1. (111)-oriented AlNi3 surface (Pm-3m): ML-RPBE RPBE ΔE_ads(*N) -0.02 eV
2. (011)-oriented Na4RuNi3Ga4 surface (Pm): ML-RPBE RPBE ΔE_ads(*H) -0.49 eV
3. (11-20)-oriented Pt2InSb surface (P-6m2): ML-DFT-r2SCAN r²SCAN adsorption energy of S -0.57 eV
4. (001)-oriented PtAg2 surface (I4/mmm): ML-RPBE ΔE_ads(CO) at the RPBE level -0.21 eV
5. (010)-oriented Y4Zr3O12 surface (P-1): ML-RPBE ΔE_ads(CO) at the RPBE level -0.33 eV
6. (10-10)-oriented AgPd2 surface (P63/mmc): an ML model of the study of adsorption in HSE06 (starting from r2SCAN's structures) adsorption energy E_ads of Cl at the HSE06 level -0.77 eV
7. (10-11)-oriented rhombohedral Ir3Te8 surface: ML-RPBE ΔE_ads(OH) at the RPBE level 0.52 eV
8. (123)-oriented Li2Sm4Y2Te5Se5 surface (Immm): an ML model of the study of adsorption in HSE06 (starting from r2SCAN+rVV10's structures) adsorption energy E_ads of S at the HSE06 level -0.22 eV